# Predictions of a model fitted to DFT for known or invented materials (not simulated directly)

We ran ML-r²SCAN on amorphous Ni80Nb20 (remark: a learned potential made the glass) and found that its formation energy is -0.07 eV atom⁻¹.

We ran an ML model of a dielectric-dependent hybrid+SOC on the BiAlO₃/KNbO₃ heterojunction, coherently strained to (001)-oriented BiGa₀.₇₅Sc₀.₂₅O₃ (remark: this method failed a lab check) and found that its E_v(BiAlO₃) - E_v(KNbO₃) is 0.62 eV.

We ran ML-HSE06 on Ca₃MnBr₆Cl₂ (C2) and found that its predicted electronic band gap is 5.28 eV.

We ran ML-r²SCAN on the (112) surface of La3Y (I4/mmm) and found that its work function Φ is 3.19 eV.

When melt-quenched amorphous Sn₀.₄₆Zn₀.₂₆Al₀.₂Zr₀.₀₈Ox is calculated with ML-r2SCAN+rVV10 (remark: a learned potential made the glass), the tensile modulus is 128 GPa.

When FeNi₅P (P4/mmm) is calculated with ML-r²SCAN, the elastic shear modulus is 92 GPa.

We ran ML-r²SCAN on a (001)-oriented surface of Mn₃Co₄ (I4/mmm) and found that its surface energy per unit area is 2.16 J/m2.

When NbCu5Ir4Rh5 (P-62m) is calculated with ML-r²SCAN, the plasma frequency is 3.79 eV.

We ran ML-r2SCAN on a learned potential's paths on Fe vacancy (V_Fe) diffusion in FeLi₂F₆ (C2/m) (path: the easiest) and found that its migration energy barrier is 1.52 eV.

When amorphous Ga26Ge5Se69 is calculated with ML-r2SCAN with HSE06's shift (remark: a learned potential made the glass; this method failed a lab check), the predicted Tauc gap energy E_T is 1.48 eV.

We ran ML-r2SCAN+rVV10 on P-3m1 Ag2F(10-10) on C2/m Y2Si2O7(110) (remark: this method failed a lab check) and found that its ideal work of separation is 1.24 J/m2.

When Ra₂HgF₆ (Immm) is calculated with ML-r²SCAN, the enthalpy of formation is -3.26 eV atom⁻¹.

We ran ML-r2SCAN+rVV10 with HSE06 band edges on CuTe(001) (Pmmn) on top of Ho₂O₃(100) (Ia-3) (remark: this method failed a lab check; 4f levels left out) and found that its n-type Schottky barrier height is 2.87 eV.

When Li migration by the vacancy mechanism in KLiMo3O10 (Cmmm) (charge: 1, path: the easiest) is calculated with ML-HSE06 on a learned potential's paths, the migration energy barrier is 1.13 eV.

We ran ML-HSE06 on melt-quenched amorphous Ge–Te (8 at.% Ge and 92 at.% Te) (remark: a learned potential made the glass) and found that its predicted electronic band gap ignoring tail states is 1.14 eV.

We ran ML-r²SCAN on melt-quenched amorphous Si₀.₅₂Y₀.₃₂Mg₀.₁₆Ox (remark: a learned potential made the glass) and found that its formation energy is -3.22 eV atom⁻¹.